Surrogate-model predictions for possibly hypothetical materials.

Compound & Space group & System & Functional & Remark & Result \\
\hline
BiLuO$_3$/Ba$_{0.5}$Sr$_{0.5}$HfO$_3$ heterojunction grown on BaSn$_{0.25}$Ti$_{0.75}$O$_3$(001) & - & - & an ML model of a dielectric-dependent hybrid + SOC & this method failed a lab check & electron barrier from the first layer into the second 1.0 eV \\
(100)-oriented Lu$_5$Si$_3$O surface & I4/mcm & - & ML-r2SCAN & - & surface energy 1.3 J/m² \\
a-Zr$_{78}$Cu$_{14}$P$_8$ & - & - & ML-r2SCAN & a learned potential made the glass & density 6.6 g/cm³ \\
P6$_3$/mmc PdTe(10-11) deposited on R3m InSe(0001) & - & - & ML-r2SCAN+rVV10 & this method failed a lab check & work of separation 0.4 J/m² \\
CeTm3Se8O22 & P21 & - & ML-r2SCAN & - & hole mass 48 m_e \\
ZnSe0.75Te0.25/Ge on Ge(110) & - & - & ML-HSE06 + SOC & this method failed a lab check & electron barrier from the first layer into the second -0.2 eV \\
C2/m NbTe$_2$(10-1) deposited on F-43m BAs(110), fit 2 & - & - & ML-r2SCAN+rVV10 & this method failed a lab check & work of separation 0.4 J/m² \\
crystalline PtAg on ZrO$_2$ & - & - & ML-r2SCAN & a learned potential made the glass; this method failed a lab check & effective work function 4.8 eV \\
AgCaF$_3$ & Pnma & - & ML-r2SCAN & - & mean electron mass 0.6 electron masses \\
MoH$_8$W$_4$C$_{10}$O$_9$ & I-42m & - & ML-r2SCAN+rVV10 & - & mean electron mass 2.4 electron masses \\
I-42d ZnSnP$_2$(110) on a Pnnm InS(100) substrate & - & - & ML-r2SCAN+rVV10 with HSE06 band edges & - & valence offset (film less substrate) 1.2 eV \\
amorphous Ga27Sb29Se16Te28 & - & - & ML-r2SCAN+rVV10 & a learned potential made the glass & formation energy -0.2 eV/atom \\
NaNdMo$_2$O$_8$ & R-3m & - & ML-r2SCAN+rVV10 & - & bulk modulus 61 GPa \\
(101)-oriented Ti$_3$Mo$_2$In surface & P4/mmm & - & ML-PBEsol & - & work function 3.9 eV \\
Co$_2$Si$_9$Ru & P4/mmm & - & ML-r2SCAN & - & plasma frequency 3.8 eV \\
NbN on InAlP2(110) & - & - & ML-r2SCAN & - & interface energy 0.6 J/m² \\
Zn(0001) on Sc2Si2O7(111) (thortveitite structure) & - & - & ML-r2SCAN+rVV10 with HSE06 band edges & - & electron barrier 2.0 eV \\
P6$_3$/mmc Ru(0001) deposited on Pnma Pd$_3$B(001) & - & - & ML-r2SCAN+rVV10 & this method failed a lab check & work of separation 4.1 J/m² \\
alpha-calcium fluoride & - & Au at an interstitial site, at the chemical potential limit most favorable to the defect & ML-r2SCAN with HSE06 band edges & further charges may be stable & formation energy with Fermi level in mid gap 5.0 eV \\
melt-quenched amorphous Ge$_{53}$Te$_{38}$Si$_9$ & - & - & ML-r2SCAN+D3 & a learned potential made the glass & formation energy 0.1 eV/atom \\
CuNbS$_3$ & Pnma & substitutional Br on the S site & ML-r2SCAN with HSE06 band edges & further charges may be stable & transition level above valence band (0/-1) 1.0 eV \\
melt-quenched amorphous Si$_{0.88}$Ba$_{0.12}$O$_{1.44}$N$_{0.29}$ & - & - & ML-r2SCAN with HSE06's shift & a learned potential made the glass; this method failed a lab check & estimated Tauc gap 5.7 eV \\
Ca4LuGaAl2O10 & P21/c & (010) surface & ML-r2SCAN & - & ionization potential 5.9 eV \\
Fr$_2$CoO$_3$ & Cmce & - & ML-r2SCAN+U & - & shear modulus 13 GPa \\
ZnAl$_2$GeN$_4$ & I-42m & substitutional Ni on the Zn site & ML-r2SCAN with HSE06 band edges & further charges may be stable & transition level above valence band (0/-1) 3.5 eV \\
ScPd2Ga on Cd2SeTe(001) & - & - & ML-r2SCAN with HSE06 band edges & this method failed a lab check & electron barrier -0.2 eV \\
Cu$_3$GeTe$_4$ & Pnma & - & ML-r2SCAN & - & shear modulus 21 GPa \\
melt-quenched amorphous Si$_{44}$As$_{32}$Se$_{24}$ & - & - & ML-r2SCAN+rVV10 & a learned potential made the glass & formation energy -0.1 eV/atom \\
GeSi$_2$As$_3$ & C2/m & substitutional Sn on the As site & ML-DD-RSH-CAM & further charges may be stable & transition level above valence band (+1/0) 0.0 eV \\
GeSn (Sn content 9.375%)/Si heterojunction grown on Si(001) & - & - & ML-HSE06 + SOC & this method failed a lab check & electron barrier from the first layer into the second -0.3 eV \\
RaLi$_2$GeS$_4$ & I222 & - & ML-r2SCAN & - & electronic permittivity by r2SCAN 4.3 \\
TlNaSeS & I212121 & - & ML-r2SCAN+rVV10 & - & energy of formation -0.7 eV per atom \\